Compound, Theory, Remark, Result
"a-Si-Mg-Y-O-N (cation ratio Si:Mg:Y = 60:36:4, N/(N+O) = 0.39)", ML-r2SCAN, a learned potential made the glass, estimated gap with tail states 3.33 eV
amorphous Si75Ti18Al7 oxynitride with 24% N, ML-HSE06, a learned potential made the glass, estimated gap with tail states 3.23 eV
"a-Ti-Ge-O-N (cation ratio Ti:Ge = 66:34, N/(N+O) = 0.24)", ML-HSE06, a learned potential made the glass, estimated gap with tail states 3.09 eV
amorphous Si72La28 oxynitride with 20% N, ML-HSE06, a learned potential made the glass, estimated gap with tail states 4.66 eV
a-TeMgTiOx (Te:Mg:Ti = 62:19:19), ML-HSE06, a learned potential made the glass, estimated gap with tail states 3.51 eV
"a-Si-La-Ta-O-N (cation ratio Si:La:Ta = 54:42:4, N/(N+O) = 0.14)", ML-HSE06, a learned potential made the glass, estimated gap with tail states 4.71 eV
a-SiAlYOx (Si:Al:Y = 40:31:29), ML-r2SCAN, a learned potential made the glass, estimated gap with tail states 4.58 eV
"a-Si-Sc-Ti-O-N (cation ratio Si:Sc:Ti = 71:19:10, N/(N+O) = 0.15)", ML-r2SCAN, a learned potential made the glass, estimated gap with tail states 2.64 eV
"a-Ge–Sb–Te (62 at.% Ge, 20 at.% Sb and 18 at.% Te)", ML-HSE06, a learned potential made the glass, estimated gap without tail states 1.29 eV
"a-Si-Ta-Ti-O-N (cation ratio Si:Ta:Ti = 73:17:10, N/(N+O) = 0.39)", ML-r2SCAN, a learned potential made the glass, estimated gap with tail states 2.08 eV
a-Sb–Se (34 at.% Sb and 66 at.% Se), ML-r2SCAN+D3, a learned potential made the glass, estimated gap without tail states 1.12 eV
"a-Si-Al-Ti-O-N (cation ratio Si:Al:Ti = 74:20:6, N/(N+O) = 0.33)", ML-r2SCAN, a learned potential made the glass, estimated gap with tail states 2.24 eV
"a-Ga–Sb–Se (12 at.% Ga, 4 at.% Sb and 84 at.% Se)", ML-HSE06, a learned potential made the glass, estimated gap without tail states 1.79 eV
"a-Si–Sb–Te–Se (8 at.% Si, 6 at.% Sb, 31 at.% Te and 55 at.% Se)", ML-r2SCAN+D3, a learned potential made the glass, estimated gap without tail states 1.19 eV
"a-Al-Si-O-N (cation ratio Al:Si = 55:45, N/(N+O) = 0.4)", ML-r2SCAN, a learned potential made the glass, estimated gap with tail states 3.33 eV
amorphous Ge27S58Te15, ML-HSE06, a learned potential made the glass, estimated gap without tail states 2.46 eV